Surrogate-model predictions

ML-predicted r²SCAN+rVV10 predicts that tetragonal HfO2(101)/tetragonal CsAgO(110) has a work of separation of 0.53 J/m². ML-predicted r²SCAN+rVV10 predicts that I4/mcm CoSn2(101) on Fm-3m HfN(100) has a work of separation of 1.74 J/m². ML-predicted r²SCAN+rVV10 predicts that cubic PrCd(111)/hexagonal Ti2AlN(0001) has a work of separation of 2.71 J/m². ML-predicted r²SCAN+rVV10 predicts that cubic Sc3InN(111)/monoclinic V2O5(001) (remark: this method failed a lab check: work of separation) has a work of separation of 3.92 J/m². ML-predicted r²SCAN+rVV10 predicts that tetragonal ZrS(001)/hexagonal WN(10-10) has a work of separation of 1.68 J/m². ML-predicted r²SCAN+rVV10 predicts that cubic PtSn2(111)/InSe(0001) [P63/mmc] (remark: this method failed a lab check: work of separation) has a work of separation of 0.31 J/m². ML-predicted r²SCAN+rVV10 gives hexagonal Ti(0001)/orthorhombic Rb2Se3(010) (remark: this method failed a lab check: work of separation) a work of separation of 2.61 J/m². ML-predicted r²SCAN+rVV10 predicts that I4/mmm ZrAl3(001) on F-43m GaSb(100) (remark: this method failed a lab check: work of separation) has a work of separation of 1.62 J/m². ML-predicted r²SCAN+rVV10 predicts that cubic KTaO3(100)/cubic SrF2(110) has a work of separation of 0.51 J/m². ML-predicted r²SCAN+rVV10 predicts that Pm-3m YPd3(111) on P-3m1 MgI2(0001) (remark: this method failed a lab check: work of separation) has a work of separation of 0.48 J/m². ML-predicted r²SCAN+rVV10 gives cubic Ba3SnO(111)/tetragonal NbRu(101) a work of separation of 2.22 J/m². ML-predicted r²SCAN+rVV10 predicts that Cu3Au(111) on a polar orthorhombic hafnia-type HfO2(210) substrate (remark: this method failed a lab check: a work of adhesion's change between two substrates) has a work of separation of 1.04 J/m².